| Formula | Space group | Method | Remark | Result |
|---|---|---|---|---|
| CdFr2SiTe4 | I-42m, tetragonal | ML-HSE06 | - | formation energy -0.71 eV per atom |
| 6H-SiC(0001)–Rh2Sn interface | - | ML-r²SCAN with HSE06 band edges | this method failed a lab check | electron barrier 1.19 eV |